Machine-learning estimates, not calculations

* bct In(101)/orthorhombic LaYO3(100) stack: estimated r2SCAN+rVV10 (remark: this method failed a lab check: work of separation) work of separation 0.9 J m-2
* TiSi2(001) [Fddd]/CuAu-I-type MnPt(101) stack: estimated r2SCAN+rVV10 work of separation 3.6 J m-2
* cubic RuAl(110)/tetragonal RuIn3(101) stack: estimated r2SCAN+rVV10 (remark: this method failed a lab check: work of separation) work of separation 2.8 J m-2
* rhombohedral perovskite LaCuO3(10-14)/cubic ScPt(110) stack: estimated r2SCAN+rVV10 work of separation 4.1 J m-2
* cubic MgTe2(110)/SiO2(001) [I-42d] stack: estimated r2SCAN+rVV10 work of separation 2 J m-2
* bct In(101)/rhombohedral NiS(11-20) stack: estimated r2SCAN+rVV10 work of separation 1.2 J m-2
* α-W(110)/monoclinic MnPS3(001) stack: estimated r2SCAN+rVV10 (remark: this method failed a lab check: work of separation) work of separation 1.9 J m-2
* cubic Laves phase YRh2(100)/orthorhombic Cd2GeAs4(001) stack: estimated r2SCAN+rVV10 (remark: this method failed a lab check: work of separation) work of separation 2.7 J m-2
* hexagonal Re(0001)/rhombohedral TlBiS2(0001) stack: estimated r2SCAN+rVV10 (remark: this method failed a lab check: work of separation) work of separation 0.7 J m-2
* hexagonal Ti(10-10)/hexagonal Zr5Al3C(10-10) stack: estimated r2SCAN+rVV10 work of separation 3.8 J m-2
* TiSi2(010) [Cmcm]/cubic NaBr(110) stack: estimated r2SCAN+rVV10 (remark: this method failed a lab check: work of separation) work of separation 0.7 J m-2
* cubic TbHg(111)/cubic LaNi2(111) stack: estimated r2SCAN+rVV10 work of separation 3 J m-2